Estimated by a model fitted to DFT

ML-estimated HSE06 gives Fe on Al's site next to Zn on Al's site in alpha-Al2O3 [R-3c] (remark: shallow levels aren't counted) an E(+1/0) - E_VBM of 0.95 eV.

ML-r2SCAN predicts that vacancy-mediated Si diffusion on the O sublattice in LiTaO3 [R3c, rhombohedral] (rhombohedral, 2- charge state) has a migration barrier of 3.71 eV.

estimated HSE06 predicts that Be on Ga's site next to Y on Ga's site in zinc-blende GaAs [F-43m] has a binding energy Eb ((Be_Ga–Y_Ga) (q = -1) formed from Be_Ga (q = -1) + Y_Ga (q = 0), positive if bound) of 0.13 eV.

estimated r2SCAN gives Sn_i migration in Si2N2O [Cmc21, orthorhombic] (orthorhombic, 2+ charge state) a migration barrier of 1.09 eV.

estimated HSE06 gives a defect pair of interstitial C and a Cl atom occupying an As lattice site in AlAs a binding energy Eb ((Cl_As–C_i) (q = -1) formed from Cl_As (q = 0) + C_i (q = -1), positive if bound) of 1.96 eV.

ML-HSE06 predicts that a defect pair of interstitial Fe and a Be atom occupying a Ga lattice site in GaN (remark: shallow levels aren't counted) has an E(+1/0) - E_VBM of 1.73 eV.

ML-HSE06 gives a defect pair of a Te atom occupying an O lattice site and an Al atom occupying a Hf lattice site in baddeleyite-type HfO2 a binding energy Eb ((Al_Hf–Te_O) (q = +7) formed from Al_Hf (q = +1) + Te_O (q = +6), positive if bound) of 3.87 eV.

surrogate r2SCAN gives vacancy-mediated Ca diffusion on the N sublattice in TiN a migration barrier of 3.52 eV.

surrogate r2SCAN predicts that Co migration by the vacancy mechanism in NiSi2 [Fm-3m] (fluorite-type, on Si's site, paired with a vacancy of Si) has a migration barrier of 1.73 eV.

surrogate HSE06 predicts that a defect pair of a La atom occupying a Mo lattice site and a Ba atom occupying a Mo lattice site in 2H-MoS2 [P63/mmc, hexagonal] (remark: shallow levels aren't counted) has an E(0/-1) - E_VBM of 0.47 eV.

ML-r2SCAN predicts that Zn_i migration in ZrO2 [P42/nmc, tetragonal] (tetragonal, 2+ charge state) has a migration barrier of 1.67 eV.

surrogate HSE06 gives interstitial C next to interstitial F in alpha-quartz SiO2 [P3221] a binding energy Eb ((C_i–F_i) (q = -1) formed from C_i (q = 0) + F_i (q = -1), positive if bound) of 1 eV.

estimated HSE06 gives a defect pair of an O atom occupying a C lattice site and a Be atom occupying a C lattice site in 4H-SiC [P63mc, hexagonal] a binding energy Eb ((Be_C–O_C) (q = +1) formed from Be_C (q = -1) + O_C (q = +2), positive if bound) of 1.55 eV.

ML-estimated HSE06 gives a defect pair of interstitial C and a Cd atom occupying a Hf lattice site in HfZrO4 [Pc, monoclinic] (ordered alloy structure) a binding energy Eb ((Cd_Hf–C_i) (q = -1) formed from Cd_Hf (q = -2) + C_i (q = +1), positive if bound) of 1.09 eV.

ML-predicted HSE06 gives a defect pair of a Nb atom occupying a Ca lattice site and a Cl atom occupying a F lattice site in cubic CaF2 a binding energy Eb (neutral pair from neutral constituents, positive if bound) of 0.75 eV.

ML-HSE06 gives S on N's site next to interstitial Cu in BN [F-43m] (remark: shallow levels aren't counted) an E(+3/+2) - E_VBM of 0.36 eV.

estimated HSE06 gives Sr on Zn's site next to Ti on Zn's site in wurtzite ZnO [P63mc] a binding energy Eb ((Sr_Zn–Ti_Zn) (q = +1) formed from Sr_Zn (q = 0) + Ti_Zn (q = +1), positive if bound) of 0.06 eV.

ML-predicted HSE06 predicts that Sc on In's site next to W on In's site in zinc-blende InP [F-43m] has a binding energy Eb ((Sc_In–W_In) (q = +1) formed from Sc_In (q = 0) + W_In (q = +1), positive if bound) of 0.06 eV.

ML-predicted HSE06 gives a defect pair of interstitial Cr and a Ta atom occupying a Zn lattice site in ZnSe (remark: shallow levels aren't counted) an E(+3/+2) - E_VBM of 0.06 eV.

ML-predicted HSE06 gives a defect pair of a Zn atom occupying an Al lattice site and a Ba atom occupying a La lattice site in rhombohedral perovskite LaAlO3 (remark: shallow levels aren't counted) an E_CBM - E(-1/-2) of 4.49 eV.

surrogate HSE06 predicts that C_i migration in GeO2 [P42/mnm, tetragonal] (rutile, 2- charge state) has a migration barrier of 1.72 eV.

ML-estimated HSE06 predicts that a defect pair of interstitial F and interstitial C in diamond (C) (remark: shallow levels aren't counted) has an E(0/-1) - E_VBM of 2.34 eV.

ML-HSE06 predicts that Mg on La's site next to a vacancy of O in hexagonal La2O3 [P-3m1] has a binding energy Eb ((Mg_La–v_O) (q = 0) formed from Mg_La (q = -1) + v_O (q = +1), positive if bound) of 0.37 eV.

surrogate HSE06 gives Bi on Si's site next to interstitial Mn in diamond cubic Si [Fd-3m] a binding energy Eb ((Bi_Si–Mn_i) (q = +2) formed from Bi_Si (q = +1) + Mn_i (q = +1), positive if bound) of -0.16 eV.

estimated HSE06 predicts that a defect pair of a N atom occupying an O lattice site and a La atom occupying an In lattice site in InGaZnO4 [P2/m, monoclinic] (ordered alloy structure) (remark: shallow levels aren't counted) has an E_CBM - E(+4/+2) of 1.97 eV.

ML-predicted HSE06 predicts that a defect pair of interstitial Li and a Sb atom occupying a B lattice site in cubic BAs (remark: shallow levels aren't counted) has an E(+2/+1) - E_VBM of 0.73 eV.

surrogate HSE06 gives Br_i migration in WS2 [P63/mmc, hexagonal] (bulk 2H, 1+ charge state) a migration barrier of 0.78 eV.

surrogate HSE06 predicts that Re on Al's site next to Sr on Al's site in wurtzite AlN [P63mc] has a binding energy Eb ((Re_Al–Sr_Al) (q = 0) formed from Re_Al (q = +1) + Sr_Al (q = -1), positive if bound) of 0.8 eV.

ML-predicted r2SCAN predicts that vacancy-mediated C diffusion on the O sublattice in BeO [P63mc, hexagonal] (wurtzite, 2- charge state) has a migration barrier of 5.19 eV.

estimated r2SCAN gives Cl migration by the vacancy mechanism in ZrSiO4 [I41/amd] (zircon-type, on O's site, paired with a vacancy of O, charge +3) a migration barrier of 2.72 eV.

estimated r2SCAN predicts that Sr_i migration in GaSb (2+ charge state) has a migration barrier of 1.42 eV.

ML-predicted HSE06 predicts that a defect pair of a Si atom occupying an Y lattice site and a Cu atom occupying an Y lattice site in bixbyite Y2O3 (remark: shallow levels aren't counted) has an E(+1/0) - E_VBM of 1.5 eV.